A fitted model's guesses for real and hypothetical materials (not first-principles results).

- Si3Co7 in C2/m: ML-DFT (r2SCAN) unscreened plasma frequency 4.39 eV
- Ag7Te5 in C2/m: ML-DFT (r2SCAN) unscreened plasma frequency 2.60 eV
- C2CdSc3 in P63/mmc: ML-DFT (r2SCAN) unscreened plasma frequency 3.29 eV
- Ag2AlAu10Ga2Y2 in Immm: ML-DFT (r2SCAN) unscreened plasma frequency 4.69 eV
- Ru4Sn6Sr in I-42m: ML-DFT (r2SCAN) unscreened plasma frequency 1.33 eV
- In2Ir4La4Sb in Cmcm: ML-DFT (r2SCAN) unscreened plasma frequency 2.29 eV
- Al21FePd18Ru2 in Ama2: ML-DFT (r2SCAN) unscreened plasma frequency 3.87 eV
- Ti4BeCo5Pd3 in Pm-3: ML-DFT (r2SCAN) unscreened plasma frequency 2.27 eV
- AuPdSn2Sr in P4/nmm: ML-DFT (r2SCAN) unscreened plasma frequency 5.12 eV
- NbRh2Te6 in C2/m: ML-r²SCAN+rVV10 unscreened plasma frequency 2.03 eV
- Rh2InGe in P-421m: ML-DFT (r2SCAN) unscreened plasma frequency 3.85 eV
- FeSc2Zn9 in P4/mmm: ML-DFT (r2SCAN) unscreened plasma frequency 3.73 eV
- LaPd4Si2 in P42/mnm: ML-DFT (r2SCAN) unscreened plasma frequency 3.75 eV
- AlMg8Pt2 in Cmmm: ML-DFT (r2SCAN) unscreened plasma frequency 5.24 eV
- LiS6U2Y3 in C2/m: ML-r²SCAN+rVV10 unscreened plasma frequency 1.64 eV
- AuMn4Pd5 in P4/mmm: ML-DFT (r2SCAN) unscreened plasma frequency 3.72 eV
- CuPdSrZn2 in Imm2: ML-DFT (r2SCAN) unscreened plasma frequency 5.60 eV
- GePdZr in P-62m: ML-DFT (r2SCAN) unscreened plasma frequency 1.61 eV
- GePdSe in Pca21: ML-DFT (r2SCAN) unscreened plasma frequency 0.70 eV
- Ag5Sn2 in C2/c: ML-DFT (r2SCAN) unscreened plasma frequency 5.67 eV
- AsCZr2 in P63/mmc: ML-r²SCAN+rVV10, from the Fermi surface mean free-carrier plasma frequency ω_pl 4.37 eV
- ZrRh6Ge6 in Pmm2: ML-DFT (r2SCAN) unscreened plasma frequency 3.28 eV
- Ag4In8IrPt in C2/m: ML-DFT (r2SCAN) unscreened plasma frequency 5.07 eV
- CaNiSn4 in Cmcm: ML-DFT (r2SCAN) unscreened plasma frequency 4.77 eV